Estimates, from a fitted model

# ML-estimated bandgap [electron-volts]; ML-estimated melting point [kelvin]; ML-estimated static dielectric constant
PdMg2Y2O7 2.26, 1962, 13
Si3As3Ru (#4) 1.35, 1372, 21
KGdSi0.75Ge0.25S4 (#4) 3.62, 1334, 11
V7AgO23Cl2 1.97, 731, 11
Cu3NbS3.92Se0.08 2.57, 1416, 6.2
Ba0.24Ca2.76Bi2Te6 0.59, 1267, 47
NiGe3P3 (#4) 0.78, 991, 23
Ag1.92Cu0.08FeSnTe4 (I-42m) 0.68, 860, 14
Cs1.5K1.5Bi 0.41, 880, 15
AgAl0.31Ga0.69O2 2.61, 1630, 11
Sr2CaSb2 1.47, 1515, 14
BaGeMgS4 3.45, 1392, 10
Al0.85Ga0.15As0.6Sb0.4 1.59, 1391, 12
Al0.85Ga0.15As0.83Sb0.17 1.78, 1549, 11
K0.25Rb0.75C2N3 4.74, 608, 5.5
BiTeBr0.04I0.96 0.44, 808, 33
NiO0.88F0.12 3.78, 1993, 11
CuIn0.55Al0.45S2 2.19, 1426, 9
VSrO2N 1.78, 1540, 18
CsB5SnO9 3.96, 1025, 9
ScCu3Te3 0.22, 1246, 18
Cu0.735Ga0.71Ge0.285S1.6Se0.4 (I-42d) 2.03, 1251, 10
Sr3Si6O12N2 6.29, 1777, 9
Mg9B2C4Cl8 3.18, 1186, 8